Estimated by a model fitted to DFT

1. sinoite (Si$_{2}$N$_{2}$O), C on the O site neighboring As on the N site: estimated HSE06 binding energy for neutral defects (energy cost of separating the pair) 0.94 eV
2. rutile SnO$_{2}$, diffusion of O-site Te via O vacancies, +2 charge state: ML-estimated r2SCAN migration barrier 2.66 eV